BaHf₆P₉ (P2/m) by ML-r²SCAN => shear modulus 44 GPa
chalcopyrite MgGeP₂(110)/cubic ZnSe(110) interface by ML-r2SCAN+rVV10 (remark: this method failed a lab check) => work per unit area to separate the interface into two free surfaces 1.3 J/m²
KTa₀.₅Nb₀.₅O₃–Ba₀.₅Pb₀.₅SnO₃ heterointerface on a (001) Ba₀.₅Pb₀.₅SnO₃ substrate by an ML model of a dielectric-dependent hybrid with spin–orbit coupling (remark: this method failed a lab check) => valence band discontinuity ΔE_v (positive if higher in the first layer) 0.2 eV
Ti₇AlInSn₁₄Se₄₄ (P2₁/m) by ML-HSE => predicted band gap E_g 0.3 eV
a-Zn₀.₈Ge₀.₂O₀.₈₇N₀.₂₂ gate dielectric on GaN by ML-r2SCAN with hybrid band edges (remark: a learned potential made the glass; this method failed a lab check) => conduction band discontinuity (insulator minus the semiconductor) -0.3 eV
LaGaAl3 (I4mm) by ML-r²SCAN => shear modulus 32 GPa
Ni2VSi (P4/mmm) by ML-r²SCAN => predicted band gap E_g 0.0 eV
Mo₃Sc on an a-Al₂O₃ substrate by ML-r²SCAN (remark: a learned potential made the glass; this method failed a lab check) => eWF 3.6 eV
cubic C(100)/cubic ThN(100) interface by ML-r2SCAN+rVV10 (remark: this method failed a lab check) => work per unit area to separate the interface into two free surfaces 3.7 J/m²
ZnMoTeO₆ (P2₁2₁2) by ML-r2SCAN+D4 => ε(0) 17
Y₇FeO₁₂ (C2/c), point defect Fe_Y, in the growth that favours it most by ML-r2SCAN with HSE06 band edges (remark: further charges may be stable) => E_form (E_F at midgap) 1.4 eV
Ag₂F₅ (C2/c) by ML-HSE => predicted band gap E_g 0.8 eV
CsK₉UTa₃N₃O₂₃ (R3̄c), (101̄4) facet by ML-r²SCAN => ionisation energy 4.3 eV
Sc₆SiAgAuS₂ (P3̄m1) by ML-r²SCAN => unscreened plasma frequency 2.4 eV
Cmc21 SrBi2Ta2O9(110) on R-3m CaPtN2(10-14) by ML-r2SCAN+rVV10 (remark: this method failed a lab check) => work per unit area to separate the interface into two free surfaces 1.3 J/m²
Ag(001) on BN(0001) (layered boron nitride structure) by ML-r2SCAN+rVV10 with HSE06 band edges => φ_Bn 2.7 eV
KHg₂PS₄ (I4̄2m), point defect Tb_Hg by ML-DD-RSH-CAM (remark: further charges may be stable; 4f levels left out) => trap level E_t − E_v (+1/0) 2.0 eV
Sr2MnSi2O7 (P-421m) by ML-r2SCAN+U => α_V/3 at 300 K 10 ×10⁻⁶ K⁻¹
Cr₂P₄O₁₃ (P2₁/c), point defect Hᵢ by an ML model of the study of a defect (r2SCAN, against HSE06's band edges, with one trapped carrier's self-interaction removed) (remark: further charges may be stable) => E_f(defect) at E_F = (E_V + E_C)/2 for the most favorable chemical potentials 1.1 eV
La₆WO₁₂ (R3̄), (31̄2̄1) facet by ML-r2SCAN+rVV10 => surface energy γ 1.0 J/m²
SiC₀.₄₉₂N₀.₀₉₅ glass (mass density 2.428 g cm⁻³) by ML-r²SCAN (remark: a learned potential made the glass) => static relative permittivity ε_r 15
Ni₆Sn₂Si (P6̄2m) by ML-r²SCAN => E_form -0.2 eV per atom
silicon-arsenic-tellurium glass (33 at.% Si, 20 at.% As and 47 at.% Te) by ML-r2SCAN with HSE06's shift (remark: a learned potential made the glass; this method failed a lab check) => predicted Tauc bandgap E_g 1.1 eV
Ti₁₀CuSb₅ (I422) by ML-r²SCAN => unscreened plasma frequency 2.1 eV